Pt9GeNi2 (space group P4/mmm) | ML-DFT (r2SCAN) | real part of the relative permittivity at 633 nm: -9.4
Au6Al (space group R-3) | ML-DFT (r2SCAN) | real part of the relative permittivity at 633 nm: -14.5
FeSnSr2Ba (space group P4/mmm) | ML-DFT (r2SCAN) | real part of the relative permittivity at 633 nm: 3.4
NbTa3Mg4N8 (space group R-3m) | ML-DFT (r2SCAN) | real part of the relative permittivity at 633 nm: 0.7
Ru3CrV2 (space group P4/mmm) | ML-DFT (r2SCAN) | real part of the relative permittivity at 633 nm: 8.4
Al4Ni3Tc7V7B14 (space group Amm2) | ML-DFT (r2SCAN) | real part of the relative permittivity at 633 nm: 5.0
Sc3CuSr2 (space group Fmmm) | ML-DFT (r2SCAN) | real part of the relative permittivity at 633 nm: -6.1
MoCo5Al10Zr6P (space group P-62m) | ML-DFT (r2SCAN) | real part of the relative permittivity at 633 nm: 5.6